Neural-network predictions for real and hypothetical materials (not first-principles results).

ML-DFT-r2SCAN predicts that Au12 Co1 In3 (P4/mmm) has an absorptive part of the interband relative permittivity at 0.5 eV of 93.

ML-DFT-r2SCAN gives Ga1 Si2 Zr1 (Fm$\bar{3}$m) an absorptive part of the interband relative permittivity at 0.5 eV of 53.

ML-DFT-r2SCAN predicts that Cr2 Fe1 Ga1 (Fm$\bar{3}$m) has an absorptive part of the interband relative permittivity at 0.5 eV of 31.2.

ML-DFT-r2SCAN predicts that Au5 Ga1 In1 Mg8 Sr8 (Cmmm) has an absorptive part of the interband relative permittivity at 0.5 eV of 89.

ML-DFT-r2SCAN predicts that Ag4 Cu1 Pd1 (C2/m) has an absorptive part of the interband relative permittivity at 0.5 eV of 34.3.

ML-DFT-r2SCAN predicts that Ba1 Ge1 In2 Ir1 (I4mm) has an absorptive part of the interband relative permittivity at 0.5 eV of 30.7.

ML-DFT-r2SCAN predicts that Ca1 Ir1 Pd1 Sn2 (P4/nmm) has an absorptive part of the interband relative permittivity at 0.5 eV of 70.

ML-DFT-r2SCAN gives Ag3Y3GeSe8 (R-3m) an absorptive part of the interband relative permittivity at 0.5 eV of 1.31.

ML-DFT-r2SCAN predicts that Pd5 Ru1 Zn6 (Immm) has an absorptive part of the interband relative permittivity at 0.5 eV of 51.

ML-DFT-r2SCAN gives Co1 Ga1 Mo1 W1 (F$\bar{4}$3m) an absorptive part of the interband relative permittivity at 0.5 eV of 40.2.

ML-DFT-r2SCAN predicts that Ba1 Re4 Si2 (Cmmm) has an absorptive part of the interband relative permittivity at 0.5 eV of 18.1.

ML-DFT-r2SCAN gives Al1 Au3 Sr2 Zn4 (P$\bar{4}$m2) an absorptive part of the interband relative permittivity at 0.5 eV of 85.

ML-DFT-r2SCAN predicts that Mg14 Sc1 Zr1 (P4/mmm) has an absorptive part of the interband relative permittivity at 0.5 eV of 107.

ML-DFT-r2SCAN gives Hf3 N4 Sr1 (P6$_{3}$/mmc) an absorptive part of the interband relative permittivity at 0.5 eV of 24.2.

ML-DFT-r2SCAN predicts that Al18 Ni2 Pd7 Sc2 (P4$_{2}$/mcm) has an absorptive part of the interband relative permittivity at 0.5 eV of 72.

ML-DFT-r2SCAN gives Ag4 Ge1 Hf3 (Pmmm) an absorptive part of the interband relative permittivity at 0.5 eV of 52.